Machine-learning estimates, not calculations

1. Cmcm CrB(010) on Pm-3m CoGa(110): ML-r²SCAN+rVV10 W_sep 4.09 J/m2
2. film of NbN(10-10) [P-6m2] on Sr(10-11) [P63/mmc]: ML-r²SCAN+rVV10 W_sep 2.1 J/m2
3. film of CuSe2(101) [Pnnm] on CuGaS2(110) [I-42d]: ML-r²SCAN+rVV10 (remark: this method failed a lab check: work of separation) W_sep 0.43 J/m2
4. Fm-3m LuN(100) on R-3m BaTiF6(10-10): ML-r²SCAN+rVV10 W_sep 0.77 J/m2
5. film of LaMg3(110) [Fm-3m] on SrZrO3(110) [Pm-3m]: ML-r²SCAN+rVV10 (remark: this method failed a lab check: work of separation) W_sep 1.42 J/m2
6. film of CaO(100) [Fm-3m] on NaI(100) [Fm-3m]: ML-r²SCAN+rVV10 W_sep 0.29 J/m2
7. Pm-3n Nb3Pt(110) on Fd-3m Gd2Sn2O7(110): ML-r²SCAN+rVV10 (remark: this method failed a lab check: work of separation) W_sep 2.62 J/m2
8. film of CaSnO3(100) [Pnma] on Rb2S(110) [Fm-3m]: ML-r²SCAN+rVV10 W_sep 0.97 J/m2
9. film of FeSi2(010) [Cmce] on InBO3(10-14) [R-3c]: ML-r²SCAN+rVV10 W_sep 1.15 J/m2
10. P63/mmc MnBi(10-10) on P42/mnm RuO2(110): ML-r²SCAN+rVV10 W_sep 1.76 J/m2
11. Pm-3m TmAu(110) on P63/mmc Co(0001): ML-r²SCAN+rVV10 W_sep 3.27 J/m2
12. film of Ir2P(100) [Fm-3m] on ZrGe2(010) [Cmcm]: ML-r²SCAN+rVV10 W_sep 5.66 J/m2
13. film of Ti3O(0001) [P-31c] on Pb(100) [Fm-3m]: ML-r²SCAN+rVV10 W_sep 2.3 J/m2
14. Fd-3m NdMg2(110) on Pm-3n Mo3Ga(110): ML-r²SCAN+rVV10 W_sep 3.34 J/m2
15. film of Au(110) [Fm-3m] on YNbO4(010) [C2/c]: ML-r²SCAN+rVV10 (remark: this method failed a lab check: work of separation) W_sep 0.57 J/m2
16. film of LaMg3(110) [Fm-3m] on Al2O3(01-12) [R-3c]: ML-r²SCAN+rVV10 (remark: this method failed a lab check: work of separation) W_sep 1.3 J/m2
17. film of Ca(111) [Fm-3m] on CsN3(100) [I4/mcm]: ML-r²SCAN+rVV10 (remark: this method failed a lab check: work of separation) W_sep 0.63 J/m2
18. film of CoSi(110) [P213] on HfSe3(001) [P21/m]: ML-r²SCAN+rVV10 (remark: this method failed a lab check: work of separation) W_sep 0.72 J/m2
19. film of MgB2(10-11) [P6/mmm] on CaMg2As2(0001) [P-3m1]: ML-r²SCAN+rVV10 (remark: this method failed a lab check: work of separation) W_sep 1 J/m2
20. Al3Sc(111) on an Al-terminated AlB2(0001) substrate: ML-r²SCAN+rVV10 (remark: this method has passed no lab check, and failed one on pairs that react) W_sep 2.24 J/m2
21. film of La4Ti3O12(0001) [R-3] on WS2(0001) [P63/mmc]: ML-r²SCAN+rVV10 W_sep 0.53 J/m2
22. film of BN(100) [F-43m] on PrScO3(101) [Pnma]: ML-r²SCAN+rVV10 W_sep 2.89 J/m2
23. Cu3Au(111) on Ga2O3(11−20) (corundum structure): ML-r²SCAN+rVV10 (remark: this method failed a lab check: a work of adhesion's change between two substrates) W_sep 1.17 J/m2
24. Mg(0001) on YB6(111) (calcium hexaboride structure): ML-r²SCAN+rVV10 (remark: this method has passed no lab check, and failed one on pairs that react) W_sep 1.19 J/m2